Task: estimate the ML-r²SCAN with hybrid band edges result for a-B0.7Dy0.3O1.5/GaN (remark: a learned potential made the glass; this method failed a lab check; 4f levels left out).
Answer: ΔEc (B0.7Dy0.3O1.5 minus GaN) 3.42 eV

Q: What does ML-r²SCAN with hybrid band edges give for a-Sm0.9Al0.1O1.5/4H-SiC (remark: a learned potential made the glass; this method failed a lab check; 4f levels left out)?
A: The ΔEc (Sm0.9Al0.1O1.5 minus 4H-SiC) is -0.08 eV.

Q: What does ML-r²SCAN with hybrid band edges give for amorphous Si0.7Zn0.3O1.7 on GaN (remark: a learned potential made the glass; this method failed a lab check)?
A: The ΔEc (Si0.7Zn0.3O1.7 minus GaN) is 2.64 eV.

Task: estimate the ML-r²SCAN with hybrid band edges result for a-Be0.7Y0.3O1.15/InGaAs2 (remark: a learned potential made the glass; this method failed a lab check).
Answer: ΔEc (Be0.7Y0.3O1.15 minus InGaAs2) 3.41 eV

Task: estimate the ML-r²SCAN with hybrid band edges result for a-Al0.7Pr0.3O1.5/GaN (remark: a learned potential made the glass; this method failed a lab check; 4f levels left out).
Answer: ΔEc (Al0.7Pr0.3O1.5 minus GaN) 2.19 eV

Task: estimate the ML-r²SCAN with hybrid band edges result for amorphous LuPO4 on monolayer WSe2 (remark: a learned potential made the glass; this method failed a lab check).
Answer: ΔEc (LuPO4 minus WSe2) 2.39 eV

Q: What does ML-r²SCAN with hybrid band edges give for a-Hf0.6Ge0.4O2/1L WSe2 (remark: a learned potential made the glass; this method failed a lab check)?
A: The ΔEc (Hf0.6Ge0.4O2 minus WSe2) is 0.85 eV.

Q: What does ML-r²SCAN with hybrid band edges give for a-Al0.9Tm0.1O1.5/1L WSe2 (remark: a learned potential made the glass; this method failed a lab check; 4f levels left out)?
A: The ΔEc (Al0.9Tm0.1O1.5 minus WSe2) is 1.47 eV.

Task: estimate the ML-r²SCAN with hybrid band edges result for a-Ge2Y2O7/4H-SiC (remark: a learned potential made the glass; this method failed a lab check).
Answer: ΔEc (Ge2Y2O7 minus 4H-SiC) 0.22 eV

Task: estimate the ML-r²SCAN with hybrid band edges result for a-La0.9Hf0.1O1.13N0.28/GaN (remark: a learned potential made the glass; this method failed a lab check).
Answer: ΔEc (La0.9Hf0.1O1.13N0.28 minus GaN) 1.02 eV

Task: estimate the ML-r²SCAN with hybrid band edges result for a-Nd0.6Ti0.4O1.7/1L WS2 (remark: a learned potential made the glass; this method failed a lab check; 4f levels left out).
Answer: ΔEc (Nd0.6Ti0.4O1.7 minus WS2) 2.54 eV

Q: What does ML-r²SCAN with hybrid band edges give for a-Ca0.8Ta0.2O1.11P0.12/GaN (remark: a learned potential made the glass; this method failed a lab check)?
A: The ΔEc (Ca0.8Ta0.2O1.11P0.12 minus GaN) is 1.46 eV.